Properties predicted by machine learning for known or invented materials (not simulated directly)

Task: estimate the ML-r²SCAN+rVV10 result for amorphous 37In2O3-24.7WO3-19.2SnO2-19.2ZnO (mol%) (remark: a learned potential made the glass).
Answer: elastic modulus 95 GPa

Task: estimate the ML-r²SCAN+rVV10 result for amorphous 35.1Ta2O5-54.1ZrO2-10.8BaO (mol%) (remark: a learned potential made the glass).
Answer: elastic modulus 101 GPa

Task: estimate the ML-r²SCAN+rVV10 result for amorphous Zn48Pt32Mg11P9 oxide (remark: a learned potential made the glass).
Answer: elastic modulus 83 GPa

Q: What does ML-r²SCAN+rVV10 give for a-Si0.58B0.36Al0.06O0.733N0.704 (remark: a learned potential made the glass)?
A: The elastic modulus is 125 GPa.

Q: What does ML-r²SCAN+rVV10 give for a-B0.6Hf0.4O0.85N0.567 (remark: a learned potential made the glass)?
A: The elastic modulus is 112 GPa.

Q: What does ML-r²SCAN+rVV10 give for amorphous 58.2PbO-27.7Ta2O5-14.2Al2O3 (mol%) (remark: a learned potential made the glass)?
A: The elastic modulus is 55 GPa.

Q: What does ML-r²SCAN+rVV10 give for a-As20Ge22Se58 (remark: a learned potential made the glass)?
A: The elastic modulus is 17.1 GPa.

Q: What does ML-r²SCAN+rVV10 give for amorphous 55ZrO2-36GeO2-9HfO2 (mol%) (remark: a learned potential made the glass)?
A: The elastic modulus is 112 GPa.

Task: estimate the ML-r²SCAN+rVV10 result for Ag9Ge7Sr64Ga20 amorphous alloy (remark: a learned potential made the glass).
Answer: elastic modulus 22.8 GPa

Task: estimate the ML-r²SCAN+rVV10 result for amorphous 80.9HfO2-7.5Y2O3-8.1Nb2O5-3.5ZrO2 (mol%) (remark: a learned potential made the glass).
Answer: elastic modulus 136 GPa

Q: What does ML-r²SCAN+rVV10 give for a-Ge21Sn50S29 (remark: a learned potential made the glass)?
A: The elastic modulus is 43.6 GPa.

Q: What does ML-r²SCAN+rVV10 give for amorphous Sb70Ga19Zn7In4 oxide (remark: a learned potential made the glass)?
A: The elastic modulus is 94 GPa.

Task: estimate the ML-r2SCAN result for Co73Hf10Fe6Zr11 amorphous alloy (remark: a learned potential made the glass; the modulus is about 15% above a fully relaxed glass's).
Answer: elastic modulus 138 GPa

Q: What does ML-r2SCAN give for amorphous Fe56B20Co24 (remark: a learned potential made the glass; the modulus is about 15% above a fully relaxed glass's)?
A: The elastic modulus is 178 GPa.

Q: What does ML-r²SCAN+rVV10 give for amorphous 26.4Al2O3-48.6HfO2-12.5Sc2O3-12.5ZrO2 (mol%) (remark: a learned potential made the glass)?
A: The elastic modulus is 147 GPa.

Task: estimate the ML-r2SCAN result for amorphous Co31B39Fe30 (remark: a learned potential made the glass; the modulus is about 15% above a fully relaxed glass's).
Answer: elastic modulus 223 GPa

Q: What does ML-r²SCAN+rVV10 give for amorphous 82.4SiO2-17.6Nb2O5 (mol%) (remark: a learned potential made the glass)?
A: The elastic modulus is 59 GPa.

Task: estimate the ML-r2SCAN result for Ta35Ti23Hf42 amorphous alloy (remark: a learned potential made the glass; the modulus is about 15% above a fully relaxed glass's).
Answer: elastic modulus 96 GPa

Q: What does ML-r²SCAN+rVV10 give for amorphous 42.4Al2O3-40SnO2-17.6In2O3 (mol%) (remark: a learned potential made the glass)?
A: The elastic modulus is 138 GPa.

Task: estimate the ML-r²SCAN+rVV10 result for amorphous Al46La24Y16Zr14 oxynitride with 49% N (remark: a learned potential made the glass).
Answer: elastic modulus 118 GPa

Q: What does ML-r²SCAN+rVV10 give for amorphous Ga20As9Se71 (remark: a learned potential made the glass)?
A: The elastic modulus is 20.1 GPa.

Task: estimate the ML-r²SCAN+rVV10 result for amorphous S86N12Al2 at 2.387 g/cm³ (remark: a learned potential made the glass).
Answer: elastic modulus 25.4 GPa

Task: estimate the ML-r²SCAN+rVV10 result for amorphous 56.1SiO2-41.8ZrO2-2B2O3 (mol%) (remark: a learned potential made the glass).
Answer: elastic modulus 78 GPa

Q: What does ML-r2SCAN give for Fe63B19Ti18 amorphous alloy (remark: a learned potential made the glass; the modulus is about 15% above a fully relaxed glass's)?
A: The elastic modulus is 158 GPa.

Task: estimate the ML-r²SCAN+rVV10 result for amorphous 45.9SiO2-36.5TiO2-14.7Nb2O5-2.9Ta2O5 (mol%) (remark: a learned potential made the glass).
Answer: elastic modulus 72 GPa

Q: What does ML-r²SCAN+rVV10 give for amorphous Zr32Ge27Fe22Si19 oxide (remark: a learned potential made the glass)?
A: The elastic modulus is 85 GPa.

Q: What does ML-r²SCAN+rVV10 give for a-Ta0.59Ca0.18Ti0.17Si0.06O0.95N0.777 (remark: a learned potential made the glass)?
A: The elastic modulus is 125 GPa.

Q: What does ML-r2SCAN give for Co84Sc9Ta7 amorphous alloy (remark: a learned potential made the glass; the modulus is about 15% above a fully relaxed glass's)?
A: The elastic modulus is 143 GPa.

Q: What does ML-r²SCAN+rVV10 give for a-Si8B11C81 (mass density 1.640 g cm⁻³) (remark: a learned potential made the glass)?
A: The elastic modulus is 133 GPa.

Task: estimate the ML-r2SCAN result for amorphous Ti32Si46Cu22 (remark: a learned potential made the glass; the modulus is about 15% above a fully relaxed glass's).
Answer: elastic modulus 138 GPa

Task: estimate the ML-r2SCAN result for amorphous Co62Y25Zr13 (remark: a learned potential made the glass; the modulus is about 15% above a fully relaxed glass's).
Answer: elastic modulus 78 GPa

Q: What does ML-r²SCAN+rVV10 give for amorphous W41Si31Hf28 oxide (remark: a learned potential made the glass)?
A: The elastic modulus is 51.9 GPa.